ML estimates for materials that may not exist (not first-principles results):

| formula | space group | system | method | result |
|---|---|---|---|---|
| Bi24SnGeO40 | P23 | at 300 K | ML-r2SCAN | lattice thermal conductivity without isotope scattering 0.91 W/(m·K) |
| LaSc₃(GaO₃)₄ | R32, No. 155 | at 300 K | ML-r2SCAN | lattice thermal conductivity without isotope scattering 4.0 W/(m·K) |
| CoIn(BO₃)₂ | R3̄, No. 148 | at 300 K | ML-r²SCAN+U | lattice thermal conductivity without isotope scattering 24.8 W/(m·K) |
| Zn₂CuNi₉O₁₂ | Pm3̄m, No. 221 | - | ML-r²SCAN+rVV10 | isotropic average of the lattice thermal conductivity tensor at 300 K without isotopic disorder (phonon Boltzmann equation, r2SCAN meta-GGA) 24.1 W/(m·K) |
| AlSiP | Pmn2₁, No. 31 | at 300 K | ML-r2SCAN | lattice thermal conductivity without isotope scattering 77 W/(m·K) |
| AgHSbS₃ | P2₁2₁2₁, No. 19 | - | ML-r²SCAN+rVV10 | isotropic average of the lattice thermal conductivity tensor at 300 K without isotopic disorder (phonon Boltzmann equation, r2SCAN meta-GGA) 0.76 W/(m·K) |
| Ge2TaO6 | P-6 | at 300 K | ML-r2SCAN | lattice thermal conductivity without isotope scattering 4.2 W/(m·K) |
| Zn₂Mn(SbO₄)₂ | P2₁/c, No. 14 | at 300 K | ML-r²SCAN+U | lattice thermal conductivity without isotope scattering 3.4 W/(m·K) |